Estimated by a model fitted to DFT

- SiC in P63mc, migration of interstitial Ni, 4H, charge +2: surrogate r2SCAN activation energy for migration 2.38 eV
- zinc-blende AlAs, interstitial Br with charge -1: ML-estimated HSE06 energy barrier for diffusion (excluding formation) 1.04 eV
- TiO2 in I41/amd, F_O + V_O complex in charge state +3, anatase: surrogate r2SCAN migration energy 1.25 eV
- rhombohedral LaAlO3, Br on interstitial sites, q = -1: ML-r2SCAN activation energy for migration 1.12 eV
- zinc-blende ZnTe, Nb substituting Zn and migrating via a Zn vacancy with charge +1: surrogate r2SCAN rate-limiting migration barrier 1.67 eV
- MoS2 in P63/mmc, interstitial fluorine diffusion, bulk 2H, charge +1: estimated r2SCAN rate-limiting migration barrier 1.34 eV
- W in Im-3m, iodine migration by the vacancy mechanism, bcc, on W's site, paired with a vacancy of W: surrogate r2SCAN migration barrier 2.2 eV
- GeO2 in P42/mnm, interstitial Co [+1], rutile: surrogate r2SCAN activation energy for migration 0.71 eV
- CdTe in F-43m, Mn interstitial in charge state 0, zinc-blende: ML-r2SCAN kinetic barrier to long-range diffusion 0.41 eV
- ZnO in P63mc, In_int [+3], wurtzite: ML-r2SCAN activation energy for migration 1.12 eV
- Y3Al5O12, W interstitial with charge +2, garnet: surrogate r2SCAN energy barrier for diffusion (excluding formation) 1.37 eV
- InP in F-43m, Pd migration by the interstitial mechanism, zinc-blende, charge +2: estimated r2SCAN migration barrier 0.86 eV
- Al2O3, Mo_int in charge state 0, θ-phase: surrogate HSE06 migration barrier 0.5 eV
- HfO2, interstitial C atoms [+2], monoclinic: estimated r2SCAN hopping barrier for long-range diffusion 1.7 eV
- C in Fd-3m, Pt_C-V_C pair with charge 0, diamond-cubic: estimated HSE06 migration barrier 9.01 eV
- zinc-blende ZnSe, interstitial Pd atom, q = 0: estimated HSE06 kinetic barrier to long-range diffusion 0.47 eV